Estimated by a model fitted to DFT

Crystal; Method; Remark; Result
IrO2 (100) (P42/mnm)/ZnGeN2 (010) (Pna21) interface; surrogate r²SCAN+rVV10; this method failed a lab check: work of separation; work per unit area to separate the interface into two free surfaces 2.2 J/m2
V3B2 (201) (P4/mbm)/ScF3 (100) (Pm-3m) interface; surrogate r²SCAN+rVV10; this method failed a lab check: work of separation; work per unit area to separate the interface into two free surfaces 1.1 J/m2
ScPt3 (100) (Pm-3m)/Cr3Si (100) (Pm-3n) interface; surrogate r²SCAN+rVV10; -; work per unit area to separate the interface into two free surfaces 4.5 J/m2
Rh (111) on a KCl (001) substrate; surrogate r²SCAN+rVV10; this method failed a lab check: a work of adhesion's change between two substrates; reversible work per unit area to separate the interface into two free surfaces 0.5 J/m2
TiAl3 (001) (I4/mmm)/BaO2 (001) (I4/mmm) interface; surrogate r²SCAN+rVV10; this method failed a lab check: work of separation; work per unit area to separate the interface into two free surfaces 4.6 J/m2
Fm-3m K2O(111) on Fd-3m MgAl2O4(100); surrogate r²SCAN+rVV10; -; work per unit area to separate the interface into two free surfaces 1.1 J/m2
P-3m1 MgI2(01-11) on Pm-3m BaSnO3(110); surrogate r²SCAN+rVV10; -; work per unit area to separate the interface into two free surfaces 0.9 J/m2
MgPd (111) (Pm-3m)/In (101) (I4/mmm) interface; surrogate r²SCAN+rVV10; -; work per unit area to separate the interface into two free surfaces 2.5 J/m2
Sc(0001) on LaScO3(001) (orthorhombic perovskite structure); surrogate r²SCAN+rVV10; this method failed a lab check: a work of adhesion's change between two substrates; reversible work per unit area to separate the interface into two free surfaces 2.1 J/m2
Ti5Se4 (110) (I4/m)/Ca2GeO4 (100) (Pnma) interface; surrogate r²SCAN+rVV10; this method failed a lab check: work of separation; work per unit area to separate the interface into two free surfaces 1 J/m2
CuAu3 (111) (Pm-3m)/V6C5 (0001) (P3112) interface; surrogate r²SCAN+rVV10; -; work per unit area to separate the interface into two free surfaces 3.4 J/m2
La2Zr2O7 (110) (Fd-3m)/ZnS (110) (F-43m) interface; surrogate r²SCAN+rVV10; -; work per unit area to separate the interface into two free surfaces 0.8 J/m2
P6/mmm YCo5(0001) on P63/mmc WSe2(0001); surrogate r²SCAN+rVV10; this method failed a lab check: work of separation; work per unit area to separate the interface into two free surfaces 1.3 J/m2
PdTe (10-10) (P63/mmc)/TiAlN2 (001) (P4/mmm) [rock salt (100)] interface; surrogate r²SCAN+rVV10; -; work per unit area to separate the interface into two free surfaces 1.6 J/m2
CuPd (110) on a Sr-terminated SrHfO3 (101) substrate; surrogate r²SCAN+rVV10; this method failed a lab check: a work of adhesion's change between two substrates; reversible work per unit area to separate the interface into two free surfaces 1.4 J/m2
Pm-3m ScAl3(111) on Cmcm V2B3(010); surrogate r²SCAN+rVV10; -; work per unit area to separate the interface into two free surfaces 3.8 J/m2
P63/mmc Al5C3N(0001) on R-3m KLaO2(0001); surrogate r²SCAN+rVV10; -; work per unit area to separate the interface into two free surfaces 0.3 J/m2
Pm-3m NiAl(110) on P-6m2 NbN(10-11); surrogate r²SCAN+rVV10; -; work per unit area to separate the interface into two free surfaces 3.3 J/m2
Hf3Si2 (110) (P4/mbm)/Nb (110) (Im-3m) interface; surrogate r²SCAN+rVV10; -; work per unit area to separate the interface into two free surfaces 4.2 J/m2
Im-3m Fe(100) on P6/mmm YSi2(11-20); surrogate r²SCAN+rVV10; -; work per unit area to separate the interface into two free surfaces 3.5 J/m2
NbFeSb (110) (F-43m)/CsBr (110) (Pm-3m) interface; surrogate r²SCAN+rVV10; -; work per unit area to separate the interface into two free surfaces 0.8 J/m2
W (100) (Pm-3n)/V6Si5 (010) (Ibam) interface; surrogate r²SCAN+rVV10; -; work per unit area to separate the interface into two free surfaces 5.4 J/m2
SrTl (111) (Pm-3m)/HfIr3 (111) (Pm-3m) interface; surrogate r²SCAN+rVV10; -; work per unit area to separate the interface into two free surfaces 2.9 J/m2
Mg2Ge (110) (Fm-3m)/CsBr (110) (Pm-3m) interface; surrogate r²SCAN+rVV10; -; work per unit area to separate the interface into two free surfaces 0.5 J/m2
VFeSb (100) (F-43m)/ThOS (001) (P4/nmm) interface; surrogate r²SCAN+rVV10; -; work per unit area to separate the interface into two free surfaces 2.2 J/m2
Ni3Sn4 (100) (C2/m)/MgS (100) (Fm-3m) interface; surrogate r²SCAN+rVV10; this method failed a lab check: work of separation; work per unit area to separate the interface into two free surfaces 1.1 J/m2
Fm-3m TaN(100) on Cmc21 BaZnF4(110); surrogate r²SCAN+rVV10; this method failed a lab check: work of separation; work per unit area to separate the interface into two free surfaces 1.2 J/m2
Fm-3m Ag(110) on P4/nmm LaCuOS(001); surrogate r²SCAN+rVV10; this method failed a lab check: work of separation; work per unit area to separate the interface into two free surfaces 1.6 J/m2
Pbcn V2C(111) on I4/mcm BaTe2(100); surrogate r²SCAN+rVV10; this method failed a lab check: work of separation; work per unit area to separate the interface into two free surfaces 2.2 J/m2
Ge (100) (Fd-3m)/TiCoSb (110) (F-43m) interface; surrogate r²SCAN+rVV10; -; work per unit area to separate the interface into two free surfaces 2.4 J/m2
CoSi (110) (P213)/RbTmO2 (0001) (R-3m) interface; surrogate r²SCAN+rVV10; this method failed a lab check: work of separation; work per unit area to separate the interface into two free surfaces 0.5 J/m2
WP2 (111) (Cmc21)/Pt (111) (Fm-3m) interface; surrogate r²SCAN+rVV10; -; work per unit area to separate the interface into two free surfaces 3.6 J/m2